ML estimates (not first-principles results).

[ML-r2SCAN+rVV10] β-Ta2N (0001) on hexagonal WC (10-10): contact potential difference Φ(Ta2N) − Φ(WC) = -0.59 eV
[ML-r2SCAN+rVV10] hexagonal Zr5Ge3 (0001) on tetragonal CoPt (101): contact potential difference Φ(Zr5Ge3) − Φ(CoPt) = -1.97 eV